Crystal	Symmetry	Theory	Result
Ra$_3$Er$_2$O$_5$Cl$_2$	I4/mmm	ML-r2SCAN meta-GGA	shear wave velocity 2.17 km/s
La4Au6MgS10	P-1	ML-r2SCAN meta-GGA	r²SCAN bandgap excluding SOC 2.05 eV
CsErCoTe$_3$	P$\bar{1}$	ML-r2SCAN and r2SCAN+rVV10	ionic dielectric constant 5.0
Im-3m Na(111) on C2/c Pd5B2(100)	-	ML-r2SCAN+rVV10	contact potential difference Φ(film) − Φ(substrate) -1.96 eV
Mn$_3$Ga$_3$Sb$_{18}$Te$_5$Ru$_3$	C2/m	ML-r2SCAN+rVV10	min(E$_{non}$-FM) − E$_{FM}$ -39 meV per magnetic atom
Y$_2$Mn$_2$O$_5$	Cm	ML-r2SCAN+U	maximum local magnetic moment 4.1 Bohr magnetons
Ba$_2$TiO$_4$	Pnma	ML-r2SCAN meta-GGA	κ$_L$,min 0.768 W/(m·K)
Mg6PtP2	P-62m	ML-r2SCAN meta-GGA	shear wave velocity 2.83 km/s